# Estimates from a network trained on simulations

compound & space group & system & functional & surface energy γ [J/m²] \\
\hline
Au3 Cu1 In2 Zn2 (201) surface & P$\bar{4}$m2 & - & ML-r²SCAN & 0.76 \\
Eu1 F1 O29 P11 Te6 (100) surface & P1 & - & ML-r²SCAN & 0.21 \\
Hf2SnSi3 & R-3m & (12-32) surface & ML-r²SCAN & 1.08 \\
FeNi3Ge & C2/c & (31-1) surface & ML-r²SCAN & 1.73 \\
Co1 Ga4 N5 (0001) surface & P3m1 & - & ML-r²SCAN & 1.76 \\
In2 Pt9 V1 (112) surface & P4/mmm & - & ML-r²SCAN & 1.68 \\
As1 In1 Mg2 (102) surface & I$\bar{4}$2d & - & ML-r²SCAN+rVV10 & 0.67 \\
Cu6Zn2Si & P-3m1 & (10-10) surface & ML-r²SCAN & 1.27 \\